# Approximate values from a learned model for possibly hypothetical materials

- V3MoO20P4 (P2): ML-r2SCAN+rVV10 hole mass 11.2 m_e
- Sc12GeAsSe6S4 (F222): ML-r2SCAN+rVV10 predicted band gap 0.00 eV
- Al2YErO6 (Pmc21), (110) face: ML-r²SCAN (remark: 4f levels left out) ionization energy 6.33 eV
- SrBa3Mn2O8 (P4mm): ML-r2SCAN+U and HSE06 electronic permittivity 4.97
- Zn2Au2AgY (P-3m1), (10-11) face: ML-r²SCAN work function 3.91 eV
- SrMg2AlSb (P6322): ML-r2SCAN+rVV10 (remark: without LO-TO splitting) top optical phonon 310 cm-1
- Y2MgZrIn10Ru2 (P4/mmm): ML-r²SCAN energy of formation -0.39 eV/atom
- K0.44Al0.37Si0.15Sr0.04O1.115 glass: ML-r2SCAN+rVV10 (remark: a learned potential made the glass) density 2.60 g/cm³
- CoMg14CdO16 (Pmmm): ML-r2SCAN+U shear modulus 121 GPa
- interface of InAs with In0.5625Ga0.4375As0.3125Sb0.6875, pseudomorphic on InAs(001): ML-HSE06 + SOC (remark: this method failed a lab check) hole barrier from the first layer into the second -0.56 eV
- Bi5AlGd2Cl2O11 (C2/c): ML-r²SCAN (remark: without LO-TO splitting) top optical phonon 704 cm-1
- Zr2Ni/O-terminated diamond(111) interface: ML-r2SCAN with HSE06 band edges (remark: this method failed a lab check) electron barrier 3.62 eV
- BTeBr (Pnma): ML-r2SCAN+rVV10 predicted band gap 2.06 eV
- AuCu/CdZnTe2(001) interface: ML-r²SCAN interface energy 0.74 J/m²
- Pd4Ru2Pr (P42/mnm), (110) face: ML-RPBE adsorption energy of H by RPBE -0.60 eV
- GaInSc5Y5Sb12 (Cmmm): ML-r²SCAN shear modulus 34.2 GPa
- Ti0.13Sb0.37Se0.5 glass: ML-r2SCAN with HSE06's shift (remark: a learned potential made the glass; this method failed a lab check) predicted Tauc gap 1.21 eV
- interface of Ge0.9375Si0.0625 with Ge0.15625Si0.84375, pseudomorphic on Ge(001): ML-HSE06 + SOC (remark: this method failed a lab check) hole barrier from the first layer into the second 0.40 eV
- BeSeO4 (Pna21): ML-HSE06 with spin-orbit coupling where it matters, over all directions mean electron mass 0.66 m_e
- amorphous Hf53Si30Ti17 oxide: ML-r2SCAN+rVV10 (remark: a learned potential made the glass) formation energy -3.41 eV/atom
- Cs4Hf2Ge4WO17 (P21/m): ML-GW (G0W0 from r2SCAN) predicted band gap 5.83 eV
- Fm-3m Cs2PtCl6(110) on I4/mcm SrS2(001): ML-r2SCAN+rVV10 with HSE06 band edges valence offset (film less substrate) -1.94 eV
- CoPN2 (Fdd2), migration of the phosphorus vacancy, ion charge: 3, path: the easiest: ML-r2SCAN on a learned potential's paths migration barrier 2.01 eV
- Si/Cd0.125Mg0.875S0.875Te0.125 on Si0.25Ge0.75(001): ML-HSE06 + SOC (remark: this method failed a lab check) electron barrier from the first layer into the second 0.75 eV
- BaSrYBiO6 (P-1): ML-HSE06 electronic permittivity 4.05
- Mn8WZr3 (P3m1): ML-r²SCAN shear modulus 83 GPa
- C3H5N3O2 (Pna21): ML-r²SCAN (remark: without LO-TO splitting) top optical phonon 3375 cm-1
- MnH3C7O3 (P-1), carbon on the hydrogen site: ML-r2SCAN with HSE06 band edges (remark: further charges may be stable) transition level above valence band (+1/0) 1.10 eV
- KTa0.5Sb0.5O3/LaAl0.5Ga0.5O3 on PbTiO3(001): an ML model of a dielectric-dependent hybrid + SOC (remark: this method failed a lab check) electron barrier from the first layer into the second 0.74 eV
- Bi3PaBa2 (Fddd), (311) face, from the bulk band edges: ML-HSE06 ionization energy 3.81 eV
- Hf3Se (Cmcm), (201) face: ML-r2SCAN+rVV10 surface energy 1.79 J/m2
- Ga2ZnBa2 (Immm), (103) face: ML-r²SCAN surface energy 0.51 J/m2